{"compound": "F-43m NbRuSb(100) on Pmc21 InGaN2(100) [wurtzite (11-20)]", "method": "ML-r2SCAN+rVV10 with HSE06 band edges", "valence offset (film less substrate) [eV]": 0.92}
{"compound": "Fm-3m BaS(100) on P42/mnm CoF2(100)", "method": "ML-r2SCAN+rVV10 with HSE06 band edges", "valence offset (film less substrate) [eV]": 1.62}
{"compound": "trigonal MgI2(0001)/TiO2(100) [P4_2/mnm] interface", "method": "ML-r2SCAN+rVV10 with HSE06 band edges", "valence offset (film less substrate) [eV]": 1.70}
{"compound": "cubic LiCl(100)/tetragonal TeO2(101) interface", "method": "ML-r2SCAN+rVV10 with HSE06 band edges", "valence offset (film less substrate) [eV]": -0.12}